Neural-network predictions for known or invented materials (not first-principles results):

ML-r²SCAN+rVV10 with HSE06 band edges run on Mo₃B₂(100) contact on Si₂N₂O(010) (remark: this method failed a lab check) finished: Schottky barrier height for electrons = 3.77 eV
ML-r²SCAN with hybrid band edges run on a-Zr₀.₉La₀.₁O₁.₉₅–AlGaAs₂ interface (remark: a learned potential made the glass; this method failed a lab check) finished: conduction band discontinuity (Zr₀.₉La₀.₁O₁.₉₅ relative to AlGaAs₂) = 0.86 eV
ML-r2SCAN run on Sr8ZnGaAu8 (C2/m), neutral Au vacancy, Au-rich finished: formation energy E_f = 1.24 eV
ML-r²SCAN+U run on Ga₆CdMnO₁₂ (C2/c, no. 15), (110) surface, from the bulk band edges finished: ionization potential (IP) = 6.82 eV
ML-r²SCAN+rVV10 with HSE06 band edges run on monolayer MoSe₂ on a Hf(0001) electrode (remark: this method failed a lab check) finished: Schottky barrier height for electrons = 0.76 eV
ML-r2SCAN run on non-crystalline Bi₀.₆₄Ga₀.₁₉Si₀.₁₇ (remark: a learned potential made the glass) finished: static relative permittivity εr = 28.2
ML-r2SCAN run on Ca2Pt7AlSi3 (I-4m2) finished: bulk modulus = 161 GPa
an ML model of the study of adsorption in HSE06 (starting from r²SCAN's structures) run on WRhSn (F-43m), (001) surface finished: HSE06 adsorption energy of CO = -1.70 eV
ML-r²SCAN+rVV10 run on Sb(0001) on a NbO(110) substrate (remark: this method failed a lab check) finished: work of separation (WoS) = 1.79 J/m2
ML-r²SCAN+rVV10 run on amorphous Ti51Nb44La5 oxide (remark: a learned potential made the glass) finished: gravimetric density = 4.36 g cm⁻³
ML-r²SCAN+rVV10 run on C12H12N6O2 (C2/c) finished: hole effective mass = 6.5 m_0
ML-r2SCAN run on Mg₈Sc₃La (R3m, no. 160) finished: heat of formation = -0.04 eV/atom
ML-r2SCAN run on amorphous SiO2/HfO2 with an oxide layer of 50% La and 50% Ra (remark: a learned potential made the glass; this method failed a lab check; the HfO2 is largely crystalline) finished: ΔVT = -0.917 V
ML-r2SCAN run on Sn (I4₁/amd, no. 141), dilute Si impurity finished: heat of solution ΔH_sol from the pure element = 0.95 eV
ML-r2SCAN run on Co host with La solute at T = 400 K finished: grain boundary segregation free energy = -1.97 eV
ML-r2SCAN run on HCo₂S₄ (Fd3̄m, no. 227) finished: bulk modulus = 102 GPa
ML-r²SCAN with HSE06 band edges run on Ta2AlC on ZnO(10-10) (remark: this method failed a lab check) finished: Schottky barrier height for electrons = -0.20 eV
ML-HSE06 run on KS₂ (C2/c, no. 15) finished: ion-clamped dielectric constant = 3.48
ML-r²SCAN with hybrid band edges run on a-Zn₀.₈Ti₀.₂O₁.₂–InGaAs₂ interface (remark: a learned potential made the glass; this method failed a lab check) finished: conduction band discontinuity (Zn₀.₈Ti₀.₂O₁.₂ relative to InGaAs₂) = 1.04 eV
ML-r²SCAN+U run on V₃ZnBr₇ (Pnma, no. 62), (110) surface finished: surface energy γ = 0.26 J/m2
an ML model of a dielectric-dependent hybrid + SOC run on LaAl0.75Sc0.25O3/KTaO3 on Ba0.5Pb0.5GeO3(001) (remark: this method failed a lab check) finished: conduction band offset Ec(KTaO₃) − Ec(LaAl₀.₇₅Sc₀.₂₅O₃) = -2.37 eV
ML-r²SCAN+rVV10 run on CuInO₂(011̄2)/CuRhO₂(011̄2) junction (remark: this method failed a lab check) finished: work of interfacial separation = 1.61 J/m2
ML-r2SCAN run on BeSbBrF₄ (Pmn2₁, no. 31) finished: heat of formation = -2.53 eV/atom
an ML model of the study of a defect (r²SCAN+rVV10, against HSE06's band edges) run on AlBO₃ (R3̄c, no. 167), Hᵢ defect (remark: further charges may be stable) finished: defect formation energy at mid-gap under the most favorable growth conditions = 2.59 eV